* CsNaSnSiS4 in P21/c, temperature: 300: ML-r2SCAN+rVV10 κ_L (avg., isotopically pure, 300 K, r2SCAN-BTE) 0.5 W/mK
* monoclinic Li4Ba3Ge2N6 in #12, evaluated at temperature T = 300 K: ML-DFT (r2SCAN) lattice thermal conductivity κ_l in the absence of isotopic disorder 2.1 W/mK
* orthorhombic Tl2BiPuSe4 in #65, evaluated at temperature T = 300 K: ML-r2SCAN+rVV10 lattice thermal conductivity κ_l in the absence of isotopic disorder 0.9 W/mK
* Sr2CaBr2Cl4O18 in Pnnm, at 300 K: ML-DFT (r2SCAN) lattice thermal conductivity κ_l in the absence of isotopic disorder 1.0 W/mK
* cubic SiB4CO6 in #216: ML-DFT (r2SCAN) κ_L (avg., isotopically pure, 300 K, r2SCAN-BTE) 107 W/mK
* monoclinic Mg9ZnCd2S12 in #12, evaluated at temperature T = 300 K: ML-DFT (r2SCAN) lattice thermal conductivity κ_l in the absence of isotopic disorder 3 W/mK
* tetragonal praseodymium oxide chloride in #129, evaluated at temperature T = 300 K: ML-DFT (r2SCAN) lattice thermal conductivity κ_l in the absence of isotopic disorder 6 W/mK
* monoclinic Zn3GaSn3P6N17 in #8, temperature: 300: ML-r2SCAN+rVV10 κ_L (avg., isotopically pure, 300 K, r2SCAN-BTE) 8 W/mK